At 300 K, Co1 O9 Sb2 Zn3 (P-3c1) has an ML-estimated in-plane lattice constant of 9.0 ångströms.

The ML-estimated bulk modulus exhibited by Cs2 O4 Os1 is 29.6 GPa.

Lab notebook, p. 12: Te4 V1, ML-estimated compression modulus = 31 GPa

In addition, the ML-estimated bandgap of AlAs0.1Sb0.9 is 1.64 eV.

The ML-estimated hardness of ZrAg2 is on the order of 1.9 GPa.

Thanks — so Al1 Ga1 Se4 Tl2 has an ML-estimated band gap of 1.9 eV, right?

If I recall correctly, Nb1 O12 has an ML-estimated elastic constant c12 of 9.8 GPa.

F19 La1 Mg3 Mn3 O1 has a room-temperature ML-estimated bulk modulus of 58 GPa.

For comparison, Nb0.3As0.7O has an ML-estimated fundamental gap of 2.21 eV.

Hg3 Mo2 S18 W1 Zn9 is characterized by a room-temperature ML-estimated thermal conductivity κ of 0.71 W m⁻¹ K⁻¹.

For Co3 O2 Sn2: ML-estimated mean atomic volume ≈ 13.36 Å³

As discussed, the ML-estimated thermal conductivity λ of H2 O2 Sr1 is 9 W/mK.

entry: Co1 Eu1 O3 | ML-estimated heat of formation | -2.41 eV per atom

ML-estimated energy gap of Li1 Nb1 O7 Se2 at 300 K: 3.9 eV

By comparison, the ML-estimated bandgap of Sc2S2.85O0.15 is 2.5 eV.

We note that Er3 In1 Tl1 has an ML-estimated bulk modulus of 69 GPa.